{"formula": "MoRe on amorphous SiO2", "xc": "ML-r2SCAN meta-GGA", "remark": "a learned potential made the glass", "unrelaxed interfacial separation energy per unit area [J m⁻²]": 1.76}
{"formula": "In0.9375Al0.0625As0.3125P0.6875/AlSb (substrate: AlAs0.5625Sb0.4375(001))", "xc": "ML-HSE06+SOC", "remark": "this method failed a lab check", "valence band discontinuity ΔE_v (positive if higher in In0.9375Al0.0625As0.3125P0.6875) [eV]": -0.75}